Output of a DFT surrogate (not calculations).

ML-DFT-r2SCAN run on a-SiO2/a-HfO2 interface with V–Na oxide interlayer (cation ratio 75:25) (remark: a learned potential made the glass; this method failed a lab check; the HfO2 is largely crystalline) finished: ΔVth = -0.726 V
ML-DFT-r2SCAN run on a-SiO2/a-HfO2 interface with Ta–Y oxide interlayer (cation ratio 75:25) (remark: a learned potential made the glass; this method failed a lab check; the HfO2 is largely crystalline) finished: ΔVth = -0.167 V
ML-DFT-r2SCAN run on a-SiO2/a-HfO2 interface with Yb–B oxide interlayer (cation ratio 75:25) (remark: a learned potential made the glass; this method failed a lab check; the HfO2 is largely crystalline) finished: ΔVth = -0.228 V
ML-DFT-r2SCAN run on amorphous SiO2/HfO2 with an oxide layer of 75% Tc and 25% In (remark: a learned potential made the glass; this method failed a lab check; the HfO2 is largely crystalline) finished: ΔVth = -0.183 V
ML-DFT-r2SCAN run on a-SiO2/a-HfO2 interface with Ce–Ga oxide interlayer (cation ratio 50:50) (remark: a learned potential made the glass; this method failed a lab check; the HfO2 is largely crystalline) finished: ΔVth = -0.279 V
ML-DFT-r2SCAN run on amorphous SiO2/HfO2 with an oxide layer of 50% Ba and 50% Po (remark: a learned potential made the glass; this method failed a lab check; the HfO2 is largely crystalline) finished: ΔVth = -1.226 V
ML-DFT-r2SCAN run on a-SiO2/a-HfO2 interface with Th–In oxide interlayer (cation ratio 75:25) (remark: a learned potential made the glass; this method failed a lab check; the HfO2 is largely crystalline) finished: ΔVth = -0.303 V
ML-DFT-r2SCAN run on amorphous SiO2/HfO2 with a dipole layer of Ta oxide (remark: a learned potential made the glass; this method failed a lab check; the HfO2 is largely crystalline) finished: ΔVth = -0.220 V
ML-DFT-r2SCAN run on amorphous SiO2/HfO2 with an oxide layer of 75% Al and 25% Rb (remark: a learned potential made the glass; this method failed a lab check; the HfO2 is largely crystalline) finished: ΔVth = -0.569 V
ML-DFT-r2SCAN run on a-SiO2/a-HfO2 interface with Tb–Ce oxide interlayer (cation ratio 75:25) (remark: a learned potential made the glass; this method failed a lab check; the HfO2 is largely crystalline) finished: ΔVth = -0.453 V
ML-DFT-r2SCAN run on amorphous SiO2/HfO2 with an oxide layer of 50% In and 50% Y (remark: a learned potential made the glass; this method failed a lab check; the HfO2 is largely crystalline) finished: ΔVth = -0.263 V
ML-DFT-r2SCAN run on a-SiO2/a-HfO2 interface with Y–Sr oxide interlayer (cation ratio 75:25) (remark: a learned potential made the glass; this method failed a lab check; the HfO2 is largely crystalline) finished: ΔVth = -0.636 V
ML-DFT-r2SCAN run on a-SiO2/a-HfO2 interface with Ti–Zr oxide interlayer (cation ratio 75:25) (remark: a learned potential made the glass; this method failed a lab check; the HfO2 is largely crystalline) finished: ΔVth = -0.066 V
ML-DFT-r2SCAN run on a-SiO2/a-HfO2 interface with Nd–Sm oxide interlayer (cation ratio 75:25) (remark: a learned potential made the glass; this method failed a lab check; the HfO2 is largely crystalline) finished: ΔVth = -0.562 V
ML-DFT-r2SCAN run on a-SiO2/a-HfO2 interface with Ra–Ti oxide interlayer (cation ratio 75:25) (remark: a learned potential made the glass; this method failed a lab check; the HfO2 is largely crystalline) finished: ΔVth = -0.930 V
ML-DFT-r2SCAN run on a-SiO2/a-HfO2 interface with Nb–Te oxide interlayer (cation ratio 75:25) (remark: a learned potential made the glass; this method failed a lab check; the HfO2 is largely crystalline) finished: ΔVth = -0.476 V